A fitted model's guesses for real and hypothetical materials (not calculations).

Compound & Space group & System & Method & Remark & Result \\
\hline
NbNO5 & #8 & neutral O vacancy defect (Vac_O), O-rich limit & ML-r²SCAN+U & - & defect formation energy 0.8 eV \\
lithium molybdenum oxide LiMo3O8 & #12 & - & ML-r2SCAN meta-GGA & - & high-frequency dielectric constant ε∞ (r2SCAN) 4.7 \\
Ca2Pb3O8 & R-3m & - & ML-r2SCAN meta-GGA & - & effective mass of electrons 0.4 m_0 \\
melt-quenched amorphous AlSiCaOxNy (Al:Si:Ca = 50:36:14, O:N = 75:25) & - & - & ML-r²SCAN+rVV10 & a learned potential made the glass & ΔEf -2.6 eV atom⁻¹ \\
lithium silver strontium fluoride Li4Ag3SrF12 & #204 & - & ML-HSE06 hybrid DFT & - & high-frequency relative permittivity 2.6 \\
melt-quenched amorphous Hf0.13Se0.87 & - & - & ML-r²SCAN+rVV10 & a learned potential made the glass & elastic modulus (E) 17 GPa \\
amorphous Dy0.7Si0.3O1.65 on monolayer MoS2 & - & - & ML-r²SCAN with hybrid band edges & a learned potential made the glass; this method failed a lab check; 4f levels left out & conduction-edge offset (barrier for electrons) 3.3 eV \\
melt-quenched amorphous In0.09Ge0.56Se0.35 & - & - & ML-r²SCAN with HSE06's shift & a learned potential made the glass; this method failed a lab check & predicted optical band gap Eg from the Tauc plot 0.5 eV \\